Estimates for ideal, clean interfaces

ML-estimated r2SCAN+rVV10 predicts that hexagonal Nb$_{2}$GaC(0001)/β-TeO$_{3}$(0001) (remark: this method failed a lab check: work of separation) has a work of separation of 7 J/m². ML-estimated r2SCAN+rVV10 predicts that Pm-3m Ti3AlN(111) on P42/mnm TaO2(100) has a work of separation of 3.7 J/m². ML-estimated r2SCAN+rVV10 gives hexagonal PtSb(10$\bar{1}$0)/monoclinic Ba$_{2}$ZnO$_{3}$(001) (remark: this method failed a lab check: work of separation) a work of separation of 0.8 J/m². ML-estimated r2SCAN+rVV10 gives tetragonal Ta$_{5}$Si$_{3}$(101)/rhombohedral B$_{13}$C$_{2}$(0001) a work of separation of 4.4 J/m².